Estimates, from a fitted model

Columns: ML-estimated highest phonon frequency [cm-1]; ML-estimated thermal conductivity [W/(cm K)]; ML-estimated Debye temperature θ_D [kelvin]; ML-estimated volume per atom [Å³/atom]
Ba5TiCo2As6 is 310 0.0091 230 27.6
GdCrTeO6 is 737 0.0457 457 12.49
CoTe2I (P21/c) is 239 0.0206 177 27.7
Sr2ZnSbN is 563 0.0193 262 24.9
La0.2Pr0.8 is 121 0.092 148 35.0
Ba2CdWSe6 is 291 0.0057 177 28.3
RbRh7 is 267 0.51 356 16.40
HoP0.2As0.8O4 is 954 0.067 452 12.71
Na2O5 (Pnma) is 1166 0.0197 329 13.60
Er2O4Sb is 683 0.0221 315 15.22
KAl(MoO4)2 (P-3m1) is 988 0.0304 344 15.71
Gd2Mo4O11 is 780 0.0367 443 12.42
MgTi0.98Zr0.02O3 is 733 0.055 687 10.22
Rb2CdI4 is 144 0.00467 98.5 45.6
Sr0.6Ca1.4FeNbO6 is 793 0.0253 535 12.01
Cs0.7Li0.3Ru4O8 is 765 0.0362 380 12.12
La0.2Ce0.8SeI is 200 0.0074 184 32.2
SnSe0.5O1.5 is 615 0.096 333 16.05
GdAlSi3 is 425 0.163 380 19.00
Sr4Ta2O9 is 813 0.0230 371 15.29
CuGaCl2 is 341 0.0150 200 22.5
Ba2KIO6 is 722 0.0142 323 16.11
DyLa3Cl12 is 254 0.0100 229 26.5
CdTe2Cl (P21/c) is 209 0.0074 156 30.4
CdCuO2 is 534 0.062 343 11.74
BaMgV2O7 is 981 0.0199 378 13.94
VRu2O6 is 799 0.099 542 10.45
K3Tl9Ge2 is 151 0.080 105 30.3
Sb2Pb2S5 is 312 0.0082 188 25.1
Cs2Ge8O17 is 986 0.0316 409 14.24
BiS is 248 0.0094 165 26.7
TiFeBi0.09Nd0.91ZnO6 is 726 0.0257 491 11.22